ML estimates (not calculations)

[ML-r²SCAN+rVV10] Ca4Ra3Sr2Te10Zn [Pnma]: estimated rate of change of the minimum vertical gap with the natural logarithm of volume = 2.08 eV
[ML-r²SCAN+U] AlBa2Fe2O7Y [Ima2]: estimated rate of change of the minimum vertical gap with the natural logarithm of volume = 1.51 eV
[ML-r²SCAN+rVV10] HgAs2 [Pna21]: estimated rate of change of the minimum vertical gap with the natural logarithm of volume = -3.25 eV
[ML-r²SCAN+rVV10] cadmium tin selenide (CdSnSe2) [Pmn21]: estimated rate of change of the minimum vertical gap with the natural logarithm of volume = 1.45 eV
[ML-r²SCAN+rVV10] strontium gold sulfide (SrAu2S2) [I41/amd]: estimated rate of change of the minimum vertical gap with the natural logarithm of volume = 3.27 eV
[ML-DFT-r2SCAN] AlN3Sb2Sr6 [Pm-3m]: estimated rate of change of the minimum vertical gap with the natural logarithm of volume = 0.91 eV
[ML-r²SCAN+U+rVV10] F16S3Se [P42/mnm]: estimated rate of change of the minimum vertical gap with the natural logarithm of volume = -0.12 eV
[ML-r²SCAN+U+rVV10] MoP5O15 [P21/m]: estimated rate of change of the minimum vertical gap with the natural logarithm of volume = -0.19 eV
[ML-r²SCAN+rVV10] Ba6CdMg2S18Sr9 [R-3]: estimated rate of change of the minimum vertical gap with the natural logarithm of volume = 0.87 eV
[ML-r²SCAN+U] nickel bismuth molybdenum oxide (NiBi2MoO6) [C2/c]: estimated rate of change of the minimum vertical gap with the natural logarithm of volume = 1.40 eV
[ML-r²SCAN+rVV10] As24H14F12N4O8Sc2 [P-1]: estimated rate of change of the minimum vertical gap with the natural logarithm of volume = 1.91 eV
[ML-DFT-r2SCAN] yttrium protactinium oxide (YPa7O19) [I-4]: estimated rate of change of the minimum vertical gap with the natural logarithm of volume = -1.89 eV